formula  space group  method  remark  result
fcc Au (111) contact to monoclinic In6S7 (001)  -  ML-r²SCAN+rVV10 with HSE06 band edges  this method failed a lab check  electron barrier 0.26 eV
Ni2PtSi4  R-3m  ML-r2SCAN  -  energy of formation -0.48 eV per atom
Ni6FeO7  Amm2, No. 38  ML-r²SCAN+U  -  estimated band gap 1.92 eV
RbLaHgSe3  Cmcm  ML-r²SCAN+rVV10  -  mean electron mass 0.28 electron masses
bilayer FeP2S7  -  ML-r²SCAN+rVV10  this method failed a lab check  work of separation 0.226 J/m²
film of rhombohedral RbSmO2 (0001) on double perovskite Ca3WO6 (001)  -  ML-r²SCAN+rVV10  this method failed a lab check  work of separation 0.35 J/m²
Zn3Fe4Co2O12  Immm  ML-r²SCAN+U  -  mean electron mass 2.46 electron masses
Tb4B3C4  P-1, No. 2  ML-r2SCAN  4f levels left out  estimated band gap 0.00 eV